ZrZn8Mg30O40 [P3, #143]; ML-PBE0; static dielectric constant 12.1
amorphous ZrO2–crystalline Zr3Ta interface, with 2 O/nm² at the interface; ML-r2SCAN meta-GGA (remark: a learned potential made the glass); unrelaxed work of separation 4.14 J/m²
Pd25Hf5Se8 [I4/m, #87], (001)-oriented surface; ML-r2SCAN meta-GGA; work function 5.00 eV
glassy titanium zirconium oxynitride (Ti0.7Zr0.3O1.505N0.33); ML-r2SCAN meta-GGA (remark: a learned potential made the glass); static dielectric constant 31.3
Ni2Ca5P [I4/mcm, #140], migration of the Ca interstitial, path: the easiest; ML-r2SCAN on a learned potential's paths; migration barrier 0.08 eV
Mg4TiCr [P2/m, #10]; ML-r2SCAN+rVV10; estimated band gap 0.00 eV
Pt5Sc9 [P63/m, #176]; ML-r2SCAN meta-GGA (remark: without LO-TO splitting); highest zone-center phonon 273 cm⁻¹
ZnCu2SiTe3S [Cm, #8], Al_{Si} center; ML-r2SCAN with HSE06 band edges (remark: further charges may be stable); transition level above valence band (0/-1) 0.03 eV
glassy Ge0.55Ba0.45; ML-r2SCAN+rVV10 (remark: a learned potential made the glass); formation energy -0.55 eV/atom
Rh2BeSi2 [P4/mbm, #127], (310)-oriented surface; ML-DFT (PBEsol); work function 4.79 eV
interface of InxGa1−xSb (x = 0.0625) with InAs1−xPx (x = 0.75), strained to AlSb (001); ML-HSE06 with spin–orbit coupling (remark: this method failed a lab check); electron barrier from the first layer into the second -0.44 eV
Sr3Ti2O7(001) with a hexagonal La(0001) overlayer; ML-r2SCAN+rVV10 with HSE06 band edges (remark: this method failed a lab check); electron barrier 0.03 eV
SbYbO4 [Cmcm, #63], (100)-oriented surface, from the bulk band edges; ML-r2SCAN+U; ionization energy 7.13 eV
WSr2N3 [P-1, #2]; ML-r2SCAN meta-GGA; bulk modulus 85 GPa
NbHfC [P4/nmm, #129]; ML-r2SCAN meta-GGA; plasma frequency 4.65 eV
BeHgS2 [P-4m2, #115]; ML-r2SCAN meta-GGA; electron effective mass 0.226 electron masses
NbGe19C19N [P-1, #2]; ML-r2SCAN meta-GGA; static dielectric constant 13.2
SrSn(BO3)2 [R-3]; ML-r2SCAN meta-GGA; mean linear thermal expansion at 300 K 5.0 ppm/K
Al3Nb3C5 [P63/mmc, #194], (0001)-oriented surface; an ML model of the study of adsorption in HSE06 (starting from r2SCAN's structures); adsorption energy of CO by HSE06 -1.28 eV
Ba2NiMoO6 [Fm-3m], O migration by the vacancy mechanism, charge: -2, path: the easiest; ML-r2SCAN+U on a learned potential's paths; migration barrier 1.41 eV
Be10Mn2Po3Te9 [P63/m, #176]; ML-r2SCAN+rVV10; hole mass 0.61 m_e
Pd2Fe5Y [I4/mcm, #140]; ML-r2SCAN meta-GGA; shear modulus 43.5 GPa
DyAsO4 [I41/amd]; ML-r2SCANh (remark: without LO-TO splitting); highest zone-center phonon 913 cm⁻¹
TcMo2Ge [P42/mmc, #131], (111)-oriented surface; ML-DFT (PBEsol); work function 4.36 eV
amorphous SiO2/HfO2 with a mixed-oxide dipole layer (50% Gd, 50% Y); ML-r2SCAN meta-GGA (remark: a learned potential made the glass; this method failed a lab check; the HfO2 is largely crystalline); threshold shift -0.425 V
glassy La0.59Sr0.21Al0.2Ox; ML-r2SCAN+rVV10 (remark: a learned potential made the glass); formation energy -3.49 eV/atom
zinc-blende BN(110)/CaMg2N2(0001) stack, fit 2; ML-r2SCAN+rVV10 with HSE06 band edges; valence offset (film less substrate) -2.29 eV
Fe3Mn [Pm-3m, #221]; ML-r2SCAN, quasi-harmonic to first order; mean linear thermal expansion at 300 K by r2SCAN 13.3 10⁻⁶/K
Tl6ReW [P-6m2, #187]; ML-r2SCAN meta-GGA; formation energy 0.26 eV per atom
AuAsO4 [C2/c, #15], Se_{As} center; ML-DD-RSH-CAM (remark: further charges may be stable); transition level above valence band (0/-1) 4.40 eV
In3S4Cl [C2/m]; ML-r2SCAN meta-GGA; static dielectric constant 15.9
Ag12In9Al9La4 [P6/mmm, #191]; ML-r2SCAN meta-GGA; bulk modulus 78 GPa